Surrogate-model predictions

compound; space group; system; method; complex binding energy (neutral defects, > 0 is attractive) [eV]
HfO2; Pca21; B on Hf's site next to interstitial K; surrogate hybrid DFT (HSE06); 5.94